{"formula": "P4₂/mnm SnO₂(100) covered by Fddd RuGa₂(010)", "xc": "ML-r2SCAN+rVV10 with HSE06 band edges", "barrier height for holes going from RuGa₂ to SnO₂ [eV]": 3.4}
{"formula": "P4/nmm CaHBr(001) covered by Fm3̄m RbCl(100)", "xc": "ML-r2SCAN+rVV10 with HSE06 band edges", "barrier height for holes going from RbCl to CaHBr [eV]": 0.0}
{"formula": "P6₃/mmc WS₂(0001) covered by Fm3̄m MgS(100), lattice match 2", "xc": "ML-r2SCAN+rVV10 with HSE06 band edges", "barrier height for holes going from MgS to WS₂ [eV]": -0.5}
{"formula": "Fm3̄m Cs₂ZrCl₆(110) covered by Fm3̄m Na₂Se(111)", "xc": "ML-r2SCAN+rVV10 with HSE06 band edges", "barrier height for holes going from Na₂Se to Cs₂ZrCl₆ [eV]": 3.5}
{"formula": "R3̄c AlF₃(101̄1) covered by R3̄m CsICl₂(011̄2)", "xc": "ML-r2SCAN+rVV10 with HSE06 band edges", "barrier height for holes going from CsICl₂ to AlF₃ [eV]": 5.3}
{"formula": "C2/m Lu₂Si₂O₇(110) covered by P2₁/c SrBiO₃(101̄)", "xc": "ML-r2SCAN+rVV10 with HSE06 band edges", "barrier height for holes going from SrBiO₃ to Lu₂Si₂O₇ [eV]": 1.9}
{"formula": "P3̄m1 Rb₂PtC₂(101̄0) covered by Ia3̄ Mg₃P₂(110)", "xc": "ML-r2SCAN+rVV10 with HSE06 band edges", "barrier height for holes going from Mg₃P₂ to Rb₂PtC₂ [eV]": -1.3}
{"formula": "P4̄m2 Ga₂AsP(100) [zincblende (110)] covered by P4/nmm CaHBr(001)", "xc": "ML-r2SCAN+rVV10 with HSE06 band edges", "barrier height for holes going from CaHBr to Ga₂AsP [eV]": -2.1}
{"formula": "P3₂21 SiO₂(101̄0) covered by Fm3̄m Cs₂PtCl₆(110)", "xc": "ML-r2SCAN+rVV10 with HSE06 band edges", "barrier height for holes going from Cs₂PtCl₆ to SiO₂ [eV]": 1.8}
{"formula": "Pm3̄m SrTiO₃(110) covered by Fm3̄m K₂Se(110)", "xc": "ML-r2SCAN+rVV10 with HSE06 band edges", "barrier height for holes going from K₂Se to SrTiO₃ [eV]": 1.4}
{"formula": "I4/mmm Sr₂TiO₄(001) covered by Pm3̄m BaSnO₃(100)", "xc": "ML-r2SCAN+rVV10 with HSE06 band edges", "barrier height for holes going from BaSnO₃ to Sr₂TiO₄ [eV]": -0.3}
{"formula": "P1̄ CaGe₂O₅(101̄) covered by Pnma SrTa₂O₆(100)", "xc": "ML-r2SCAN+rVV10 with HSE06 band edges", "barrier height for holes going from SrTa₂O₆ to CaGe₂O₅ [eV]": -0.5}
{"formula": "I4̄ ZnAl₂Se₄(001) covered by P3̄m1 SrMg₂N₂(101̄1), lattice match 2", "xc": "ML-r2SCAN+rVV10 with HSE06 band edges", "barrier height for holes going from SrMg₂N₂ to ZnAl₂Se₄ [eV]": 0.7}
{"formula": "4H SiC(112̄0) covered by P6₃/mmc CuAlO₂(101̄0)", "xc": "ML-r2SCAN+rVV10 with HSE06 band edges", "barrier height for holes going from CuAlO₂ to SiC [eV]": -0.4}
{"formula": "I4/mmm Li₂CN₂(101) covered by F4̄3m CdS(110)", "xc": "ML-r2SCAN+rVV10 with HSE06 band edges", "barrier height for holes going from CdS to Li₂CN₂ [eV]": 0.0}
{"formula": "Pnma MgB₄(101) covered by P4/nmm BaHBr(001)", "xc": "ML-r2SCAN+rVV10 with HSE06 band edges", "barrier height for holes going from BaHBr to MgB₄ [eV]": -3.1}